Machine-learning estimates, not calculations

- trigonal Ta2C(0001)/hexagonal La10Si8O3(10-10) interface: ML-estimated r²SCAN+rVV10 work of separation 3.02 J/m²
- monoclinic ZrTe3(001)/hexagonal Zr5Al3C(10-11) interface: ML-estimated r²SCAN+rVV10 work of separation 1.86 J/m²
- Pm-3m NiAl(110) on C2/m CuAl(10-1): ML-estimated r²SCAN+rVV10 work of separation 2.8 J/m²
- cubic ScPd3(110)/cubic HoTe(100) interface: ML-estimated r²SCAN+rVV10 work of separation 2.37 J/m²
- cubic HoRh(110)/hexagonal Tl(10-10) interface: ML-estimated r²SCAN+rVV10 work of separation 1.71 J/m²
- P63/m Ti3Se4(10-10) on P4/mbm Hf3Si2(110): ML-estimated r²SCAN+rVV10 work of separation 2.86 J/m²
- CuPd(110)/CaMoO4(112) (scheelite structure) interface: ML-estimated r²SCAN+rVV10 (remark: this method failed a lab check: a work of adhesion's change between two substrates) work of separation 0.78 J/m²
- rhombohedral Ba3As2O8(0001)/rhombohedral ZnSnF6(01-12) interface: ML-estimated r²SCAN+rVV10 work of separation 0.35 J/m²
- AgMg(110)/MgF2(101) (rutile structure) interface: ML-estimated r²SCAN+rVV10 (remark: this method failed a lab check: a work of adhesion's change between two substrates) work of separation 0.78 J/m²
- Fm-3m Cu(111) on P63/mmc ZrNi3(0001): ML-estimated r²SCAN+rVV10 work of separation 3.69 J/m²
- hexagonal Ti2AlN(0001)/cubic CoO(100) interface: ML-estimated r²SCAN+rVV10 (remark: this method failed a lab check: work of separation) work of separation 1.86 J/m²
- Pm-3m ScPt(110) on P63/mcm Zr5Ge3(10-10): ML-estimated r²SCAN+rVV10 work of separation 3.2 J/m²